# Neural-network predictions for known or invented materials

Calculations on amorphous Ge<sub>0.06</sub>Si<sub>0.15</sub>Te<sub>0.79</sub> with ML-r2SCAN with HSE06's shift (remark: a learned potential made the glass; this method failed a lab check) yield an estimated Tauc gap of 0.76 eV.